ZnSSe (12.5% Se)–ZnSTe (6.25% Te) heterointerface on a (110) Zn0.9375Cd0.0625S substrate by ML-HSE06+SOC (remark: this method failed a lab check) => valence band lineup (first layer measured from the second layer) -0.3 eV
Ge/In0.1875Al0.8125As on Si0.5Ge0.5(001) by ML-HSE06+SOC (remark: this method failed a lab check) => valence band lineup (first layer measured from the second layer) 1.0 eV
InGaSb (31.25% In)–Al0.1875Ga0.8125As0.625Sb0.375 heterointerface on a (001) InAs substrate by ML-HSE06+SOC (remark: this method failed a lab check) => valence band lineup (first layer measured from the second layer) 0.3 eV
GaP/In0.125Al0.3125Ga0.5625As0.8125P0.1875 on GaAs(001) by ML-HSE06+SOC (remark: this method failed a lab check) => valence band lineup (first layer measured from the second layer) -0.1 eV
GaAsSb (56.25% Sb)–AlAs0.125P0.25Sb0.625 heterointerface on a (001) InP substrate by ML-HSE06+SOC (remark: this method failed a lab check) => valence band lineup (first layer measured from the second layer) 0.4 eV
AlGaAs (50% Al)–AlGaAs (87.5% Al) heterointerface on a (110) Al0.5Ga0.5As substrate by ML-HSE06+SOC (remark: this method failed a lab check) => valence band lineup (first layer measured from the second layer) 0.2 eV
Al0.5625Ga0.4375N/In0.0625Ga0.9375N on GaN(0001) by ML-HSE06+SOC (remark: this method failed a lab check) => valence band lineup (first layer measured from the second layer) -0.4 eV
Ge–Si0.6875Ge0.1875Sn0.125 heterointerface on a (001) Si0.25Ge0.75 substrate by ML-HSE06+SOC (remark: this method failed a lab check) => valence band lineup (first layer measured from the second layer) 0.4 eV